Estimates, from a fitted model

For each compound: ML-estimated highest phonon frequency [THz]; ML-estimated bulk modulus K [gigapascals]; ML-estimated coefficient of thermal conductivity [W/(m K)]; ML-estimated shear modulus [GPa]; ML-estimated Debye temperature [K]
Er0.98Y0.02I3: 5.21, 15, 0.82, 8.3, 118
Ho0.87Ca0.13MnO3: 19.6, 180, 2.78, 78, 478
EuCl6: 12.9, 12, 1.10, 6.1, 150
KCo0.03Zn0.97F3 (space group Pm-3m, #221): 12.9, 80, 4.80, 39.0, 438
SmKSiO4: 28.2, 90, 1.85, 45.8, 439
Cs2NaAlH6: 41.2, 20, 1.55, 14.7, 271
GdB3(FeO3)4: 35.6, 180, 5.5, 72, 569
TaSnAs: 7.62, 130, 9.0, 69, 297
NbNaGe3O9 (space group P-6c2, #188): 29.6, 66, 2.20, 36.2, 413
GaAs0.62P0.38: 10.8, 80, 17.5, 49.9, 372
FeSbCl6: 10.6, 14, 0.99, 7.4, 167
Tl4PdI6: 4.57, 16, 0.398, 6.5, 95.5
ZrB11.96Ga0.04: 32.4, 230, 47.0, 193, 963
K3Pb6As7S18: 11.1, 25, 0.61, 13.6, 184
Mg2CuO2Cl2: 20.3, 57, 5.3, 32.8, 372
Hg0.76Cd0.24Se: 5.53, 53, 0.97, 15.2, 155